None of the values below was calculated or measured; each is a machine-learned estimate of what the named method would yield. Some random noise has been added.

Result for 1L-MoSe2 with a single Mn adatom sitting right next to S occupying one Se site, ML-predicted HSE06 level, binding energy (cost of moving the two defects far apart, all species neutral): about -0.02 eV.
We report the ML-predicted HSE06 binding energy (positive if they attract) (between neutral defects) for the Si_In-B_i complex in ZnGaInO4 (P2/m, ordered alloy) as 0.5 eV.
Q: What is the ML-predicted HSE06 binding energy (cost of moving the two defects far apart, all species neutral) for an adsorbed N atom adjacent to an added Al atom on top of the layer in 1L-MoTe2? A: 0.7 eV.
For the Ba–B complex (BaIn–BIn) in InP, the binding energy (positive if they attract) (between neutral defects) at the ML-predicted HSE06 level of theory is 0.8 eV.
The predicted E_b (energy cost of separating the pair) for neutral pair from neutral constituents for a pair made of tantalum at an interstitial site and a nickel dopant on a molybdenum site (Ta(i)–Ni(Mo)) in 2H-MoS2 (No. 194), using ML-predicted HSE06, is 5.0 eV.
Question: For a Te–Ru defect pair (Te_As–Ruᵢ) in B3 AlAs, what is the E_bind (neutral defects, positive means attraction) in ML-predicted HSE06? Answer: 0.5 eV.
